KSrBAs₂O₈ in No. 9 by ML-r²SCAN shifted to the HSE06 gap → α_direct at λ = 589 nm 0.0 per μm
ZrYO₂ in No. 174 by ML-r²SCAN → D(E_F) 0.123 per eV per atom